Estimates for ideal, clean interfaces

ThSiO4(100) (I4_1/amd) covered by InSe(0001) (P6_3/mmc) was studied in ML-estimated r2SCAN+rVV10, where its work of separation per unit area equals 0.3 J/m².
ScB12(110) (Fm-3m) covered by Bi2Ru2O7(110) (Fd-3m) was studied in ML-estimated r2SCAN+rVV10, where its work of separation per unit area equals 3.56 J/m².
Within ML-estimated r2SCAN+rVV10, Be(0001) on Pd2Si(11−21) (Fe2P structure) (remark: this method has passed no lab check, and failed one on pairs that react) is found to have an interface separation energy of 2.81 J/m².
PdSi(101) (Pnma) covered by NbRu(110) (P4/mmm) was studied in ML-estimated r2SCAN+rVV10, where its work of separation per unit area equals 3.81 J/m².
Within ML-estimated r2SCAN+rVV10, Fe3Si(110) (Fm-3m) covered by HfGe2(021) (Cmcm) is found to have a work of separation per unit area of 2.84 J/m².
Ir2Si(001) (Pnma) covered by Pt3Te4(0001) (R-3m) was studied in ML-estimated r2SCAN+rVV10, where its work of separation per unit area equals 1.5 J/m².
Within ML-estimated r2SCAN+rVV10, HgPo(100) (Fm-3m) covered by ErMg(111) (Pm-3m) is found to have a work of separation per unit area of 2.75 J/m².
Ga2O3(0001) (R-3c) covered by LiZn(111) (Fd-3m) was studied in ML-estimated r2SCAN+rVV10 (remark: this method failed a lab check: work of separation), where its work of separation per unit area equals 2.11 J/m².
Within ML-estimated r2SCAN+rVV10, Cu3Al(100) (Pmmn) covered by HoMg(100) (Pm-3m) is found to have a work of separation per unit area of 2.73 J/m².
Within ML-estimated r2SCAN+rVV10, Pnma PtSi(011) on Pmn21 AgCd2GaS4(110) (remark: this method failed a lab check: work of separation) is found to have a work of separation per unit area of 1.25 J/m².
Within ML-estimated r2SCAN+rVV10, CaI2(0001) (P-3m1) covered by GaP(111)B (F-43m) is found to have a work of separation per unit area of 0.2 J/m².
Hf5Ge3(10-10) (P6_3/mcm) covered by SrTl(110) (Pm-3m) was studied in ML-estimated r2SCAN+rVV10, where its work of separation per unit area equals 2.3 J/m².